| crystal | space group | method | resistivity at 300 K [μΩ cm] |
|---|---|---|---|
| Ag3In | Pm-3m | ML-r2SCAN meta-GGA | 5.2 |